Predictions of a model fitted to DFT for possibly hypothetical materials.

Compound; Symmetry; Case; Method; Result
BaNiF4; C2/c; -; ML-r²SCAN+U shifted to the HSE06 gap; predicted onset above band gap 0.149 eV
LaCaMg2In2; P-3m1; -; ML-r2SCAN; bulk over shear modulus 1.34
zirconium indium aluminum carbide (Zr4InAlC2); Amm2; -; ML-r2SCAN; unscreened plasma energy of free electrons 3.73 eV
Sr-Cu-Bi compound SrCuBi; P-6m2; -; ML-r²SCAN+rVV10; elastic constant (C12) 43 GPa
GdN; F-43m; -; ML-r2SCAN; size of hydrostatic d 3.03 pC/N
PbO(001) (litharge structure) with an In(101) overlayer; -; -; ML-r²SCAN+rVV10; spacing 3.33 Å
chromium iron boride (Cr3FeB7); Cmcm; -; ML-r2SCAN; elastic constant (C12) 130 GPa
Cs6CdGeSb4; P21/m; at 300 K; ML-r²SCAN+rVV10; frequency below which heat is carried (50%) 17.0 cm-1
P-6m2 InSe(0001) on a P-31m SrSb2O6(10-11) substrate; -; -; ML-r²SCAN+rVV10 with HSE06 band edges; conduction offset (film less substrate) -0.94 eV
BaNiAs2; Fmm2; -; ML-r²SCAN+rVV10; cohesive energy 4.09 eV/atom
Rb2Fr2HgP2; P-62m; -; ML-r²SCAN+rVV10; Debye temperature of the mean phonon frequency 183 K
PbY2S4; I-42d; -; ML-r²SCAN + SOC; valence spin splitting 2.18 meV
NaAlTe2O8 (001); C2/m; from the bulk band edges; ML-r2SCAN; electron affinity 3.93 eV
sodium barium antimonide (NaBaSb); P-62m; -; ML-r²SCAN+rVV10 shifted to the HSE06 gap; onset of direct absorption at 1 per μm 1.51 eV
Y4Mg8PaAs3O24; R3; -; ML-r2SCAN; hole polaron binding 462 meV
RhPt2AgCu3Y3; P3m1; -; ML-r2SCAN; width of hyperbolic range 0.000 eV